Machine-learning estimates, not calculations

Compound  Space group  System  Theory  Remark  Result
TiO2  -  Ni_Ti–V_Ti pair in charge state +2, rutile  ML-estimated HSE06  -  hopping barrier for long-range diffusion 1.99 eV
α-Al2O3  -  interstitial W in the +4 charge state  surrogate HSE06  -  kinetic barrier to long-range diffusion 4.07 eV
hexagonal La2O3  -  complex of substitutional Ga on the O sublattice and substitutional Te on the O sublattice  ML-estimated HSE06  shallow levels aren't counted  +7/+5 charge-state transition energy above the VBM 1.12 eV
alpha-GaN  -  complex of Ge on the Ga site and a Be_i interstitial  estimated HSE06  -  reaction energy gain for Ge_Ga(+1) + Be_i(+2) + 2 e⁻ → Ge_Ga–Be_i(+1) 0 eV
silicon  -  Pd_Si with a neighbouring V_Si [+1]  ML-predicted r2SCAN  -  migration energy 1.28 eV
HfSiO4  I41/amd  one N atom in an interstitial position directly beside substitutional Sn on the Hf site  ML-HSE06  shallow levels aren't counted  transition level above valence band (0/-1) 3.13 eV
4H-SiC  -  F substituting for C next to a Mn interstitial  estimated HSE06  -  complex binding energy for total charge 0 2.58 eV
tetragonal rutile SnO2  -  N_i interstitial beside Ta on the Sn site  estimated HSE06  shallow levels aren't counted  +4/+3 level below the conduction band minimum 2.5 eV